# Values estimated by a neural network for possibly hypothetical materials

According to ML-r²SCAN+U, SnPbBaF₆ (P3) has a hole effective mass of 4.6 m_0.
At the ML-r²SCAN+rVV10 level, Sc₂GeTe₄ (Fd-3m) shows a hole effective mass of 0.38 m_0.
According to ML-r²SCAN+rVV10, Rb5SbPoO2 (P63/mmc) has a hole effective mass of 2.45 m_0.
According to ML-r²SCAN+rVV10, Ge₃TeS₂ (P3m1) has a hole effective mass of 0.35 m_0.
At the ML-HSE06 with spin–orbit coupling level, SnMnAg₂Se₄ (I-42m) shows a hole effective mass of 0.92 m_0.
At the ML-r²SCAN+U level, FeCsAs₂O₇ (P2₁/c) shows a hole effective mass of 11.8 m_0.
At the ML-r²SCAN+rVV10 level, TaAuK₂S₄ (Fddd) shows a hole effective mass of 1.37 m_0.
At the ML-HSE06 with spin-orbit coupling where it matters, averaged at 300 K, over all directions level, ordered Mg₀.₂₅Cd₀.₇₅S (P-43m) shows a direction-averaged hole mass from HSE06 of 1.08 m_0.